Estimates from a network trained on simulations (not calculations).

bcc molybdenum, dilute W dopant
functional: ML-r²SCAN
enthalpy of dissolution of the solute from its elemental form: -0.18 eV